Estimates, from a fitted model

ML-estimated volume per atom [Å³]
H5FePC4N2O4 is 11.32
KBBe2S3H2 is 16.46
CrHg3Te2O4 is 20.7
Cs2TeP2O8 is 18.03
Ca2P7Cl is 21.6
PINF is 23.2
LiCd2HS2O7 is 12.63
Ca4PdO6 is 12.68
Cu3AuSe2 is 17.57
R-3 C18La11Pd3 is 17.30
SnH20Se2Cl4O8 is 11.87
RbEuPSe3 is 30.3
Sr4TaSn2N7 is 15.81
KCa3FeO6 is 13.12
Co(WS2)2 is 16.26
Rb9BiS16P4 is 29.5
KY(WO3)2 is 12.52
C5NdO8 is 14.29
Al6H2Br3N3 is 16.91
K3As2I9 is 41.1
Ba3NaZn3F20 is 13.81
HoBr3O9 is 15.07
Mo3Ti0.01Nb0.99 is 16.02
La4RbFeO8 is 16.12